Estimated by a model fitted to DFT

- tetragonal SnO, F_O-C_O complex: ML-predicted HSE (remark: shallow levels aren't counted) (+1/+5) thermodynamic transition level above the valence band edge 0.02 eV
- α-Al2O3 (R-3c), Nb on Al's site next to S on O's site: ML-HSE binding energy E_b ((Nb_Al-S_O) (q = +1) formed from Nb_Al (q = +1) + S_O (q = 0), > 0 is attractive) 0.43 eV
- Si, Naᵢ-Sb_Si complex: ML-estimated HSE (remark: shallow levels aren't counted) (0/+2) thermodynamic transition level above the valence band edge 0.98 eV
- monoclinic HfO₂ (P2₁/c), Nb_Hf-Hf_O complex: ML-estimated HSE binding energy E_b (neutral defects, > 0 is attractive) 1.48 eV
- α-quartz SiO₂ (P3₂21), Oᵢ-B_Si complex: surrogate HSE binding energy E_b ((B_Si-Oᵢ) (q = +1) formed from B_Si (q = 0) + Oᵢ (q = +1), > 0 is attractive) 2.11 eV
- CdTe, Vac_Cd-Sb_Cd complex: ML-HSE binding energy E_b (neutral defects, > 0 is attractive) 1.27 eV
- beta-Ga₂O₃, Zr_Ga-Sb_Ga complex: ML-estimated HSE binding energy E_b ((Sb_Ga-Zr_Ga) (q = +3) formed from Sb_Ga (q = +2) + Zr_Ga (q = +1), > 0 is attractive) -0.65 eV
- α-BeO, Feᵢ-W_Be complex: surrogate HSE binding energy E_b ((W_Be-Feᵢ) (q = -2) formed from W_Be (q = -2) + Feᵢ (q = 0), > 0 is attractive) 2.13 eV
- 4H-SiC, Vac_Si-Mo_Si complex: ML-predicted HSE (remark: shallow levels aren't counted) (−2/−1) thermodynamic transition level below the conduction band edge 0.91 eV
- AlN, As_N-As_N complex: estimated HSE binding energy E_b ((As_N-As_N) (q = 0) formed from As_N (q = 0) + As_N (q = 0), > 0 is attractive) 0.03 eV
- rutile GeO2 (P42/mnm), Na on Ge's site next to Sr on Ge's site: ML-predicted HSE (remark: shallow levels aren't counted) (−1/0) thermodynamic transition level above the valence band edge 0.94 eV
- monoclinic ZrO₂ (P2₁/c), Vac_Zr-Si_O complex: surrogate HSE (remark: shallow levels aren't counted) (−4/−2) thermodynamic transition level above the valence band edge 4.14 eV